A: Tl2CdGe0.97Sn0.03Se4 has an ML-estimated band gap of 0.37 eV.
% orthorhombic SrScCuSe3 (Cmcm): ML-estimated shear modulus = 34.2 GPa
LiAlNiTe3, ML-estimated highest Γ-point phonon frequency: 330 cm^-1 (RT)
The ML-estimated highest phonon frequency of Co3Nb3Tc2O16 has a value of 811 cm^-1.
TlPO3 displays an ML-estimated band gap of 5.40 eV.
We study GdSbO4, whose ML-estimated static dielectric constant is 15.9.
The reference value for the ML-estimated incompressibility of RbAg3(CoO3)2 is 36 GPa.
Inset: SmZn3Pd2; ML-estimated Debye temperature = 300 K.
Under ambient conditions, ZnSi2GeO7 has an ML-estimated thermal conductivity of 8 W/(m K).
Dy0.8Gd0.2Ni0.74Bi1.76 is characterized by an ML-estimated compression modulus of 74 GPa.
We take the ML-estimated ΔH_f of Cd0.2Cu0.8Ti2O5 to be -2.71 eV/atom.
Note that the room-temperature ML-estimated fundamental band gap of MnSiP1.4As0.6 is 1.57 electron volts.
Nominal ML-estimated band-gap energy of Ag5AsS4: 2.37 eV
Parameter used for MgSc6Al5 — ML-estimated shear modulus: 45.7 GPa
Assume the ML-estimated linear expansion coefficient of P0.64Mg0.36 is 11.1 10⁻⁶/K.
Slide 4: Si3Sb4O12 at a glance
ML-estimated E_g: 4.33 eV